Estimates for ideal, clean interfaces

## orthorhombic SrSi6N8(100) grown on cubic InAs(110)
estimated r2SCAN+rVV10 results
ideal work of separation (W_sep): 1 J m-2

## orthorhombic Sb2Se3(100) grown on rhombohedral NaHoS2(10-14)
estimated r2SCAN+rVV10 results
ideal work of separation (W_sep): 0.28 J m-2

## hexagonal ThNi2(10-11) grown on monoclinic Ni3Sn4(001)
estimated r2SCAN+rVV10 results
ideal work of separation (W_sep): 2.53 J m-2

## tetragonal MnAl(001) grown on tetragonal CuGaS2(110)
estimated r2SCAN+rVV10 results
remark: this method failed a lab check: work of separation
ideal work of separation (W_sep): 1.85 J m-2

## hexagonal YCo5(10-10) grown on cubic ZnAl2S4(100)
estimated r2SCAN+rVV10 results
remark: this method failed a lab check: work of separation
ideal work of separation (W_sep): 1.89 J m-2

## tetragonal Sn(100) grown on TiSi2(010) (Cmcm)
estimated r2SCAN+rVV10 results
ideal work of separation (W_sep): 2.05 J m-2

## hexagonal NdGa2(0001) grown on tetragonal RuO2(110)
estimated r2SCAN+rVV10 results
ideal work of separation (W_sep): 4.36 J m-2

## cubic TiW(110) [bcc (110)] grown on cubic TbHg(100)
estimated r2SCAN+rVV10 results
ideal work of separation (W_sep): 3.13 J m-2

## hexagonal Zr(10-11) grown on orthorhombic Bi2Al4O9(010)
estimated r2SCAN+rVV10 results
remark: this method failed a lab check: work of separation
ideal work of separation (W_sep): 3.43 J m-2

## rhombohedral Ni3S2(10-11) grown on cubic YP(100)
estimated r2SCAN+rVV10 results
ideal work of separation (W_sep): 1.75 J m-2

## cubic Ag(110) grown on cubic LiZnP(110)
estimated r2SCAN+rVV10 results
remark: this method failed a lab check: work of separation
ideal work of separation (W_sep): 1.4 J m-2

## orthorhombic Co2Si(001) grown on orthorhombic NiSi(001)
estimated r2SCAN+rVV10 results
ideal work of separation (W_sep): 4.05 J m-2

## scheelite-structured PbWO4(101)/Pd(001) interface
estimated r2SCAN+rVV10 results
remark: this method failed a lab check: a work of adhesion's change between two substrates
separation work: 0.91 J m-2

## hexagonal Y5Si3(0001) grown on rhombohedral KLaS2(0001)
estimated r2SCAN+rVV10 results
remark: this method failed a lab check: work of separation
ideal work of separation (W_sep): 1.05 J m-2

## trigonal Ta2N(11-2-1) grown on trigonal Te(10-10)
estimated r2SCAN+rVV10 results
remark: this method failed a lab check: work of separation
ideal work of separation (W_sep): 2.59 J m-2

## orthorhombic Pd7Se4(110) grown on orthorhombic CrB(111)
estimated r2SCAN+rVV10 results
ideal work of separation (W_sep): 2.51 J m-2